Compound & Theory & Remark & Predicted optical gap E$_{opt}$ from Tauc extrapolation [eV] \\
\hline
amorphous Sn69W17Hf14 oxide & ML-r2SCAN with HSE06's shift & a learned potential made the glass; this method failed a lab check & 3.40 \\
(B$_{2}$O$_{3}$)$_{0.27}$(Al$_{2}$O$_{3}$)$_{0.238}$(SiO$_{2}$)$_{0.361}$(Nb$_{2}$O$_{5}$)$_{0.131}$ glass & ML-r2SCAN with HSE06's shift & a learned potential made the glass; this method failed a lab check & 4.69 \\
amorphous Hf88Mg12 oxynitride with 26% N & ML-r2SCAN with HSE06's shift & a learned potential made the glass; this method failed a lab check & 3.80 \\
Hf$_{0.83}$Mg$_{0.12}$Ti$_{0.05}$O$_{0.788}$N$_{0.728}$ glass & ML-r2SCAN with HSE06's shift & a learned potential made the glass; this method failed a lab check & 3.19 \\